- interface between Li and AlSb (001): ML-r²SCAN interface energy -2.12 J/m²
- interface between TiCu2Al and In2AsP (110): ML-r²SCAN interface energy 0.77 J/m²
- HfZn2 on CdSe(000-1): ML-r²SCAN interface energy -0.12 J/m²
- Co2Si on AlAs(110): ML-r²SCAN interface energy 1.61 J/m²
- interface between CuAl2 and ZnO (10-10): ML-r²SCAN interface energy -2.89 J/m²
- interface between PdIn and O-terminated diamond (111): ML-r²SCAN interface energy -2.06 J/m²
- interface between Be and AlSb (001): ML-r²SCAN interface energy 1.60 J/m²
- interface between Y5Si3 and GaN (10-10): ML-r²SCAN interface energy 0.00 J/m²
- interface between Co and 3C-SiC (110): ML-r²SCAN interface energy 2.78 J/m²
- interface between GdSi and N-terminated diamond (111): ML-r²SCAN interface energy 3.82 J/m²
- interface between Sn and AlP (001): ML-r²SCAN interface energy 0.69 J/m²
- interface between Pt3In and Si (110), with Ir segregated at the interface: ML-r²SCAN interface energy -1.06 J/m²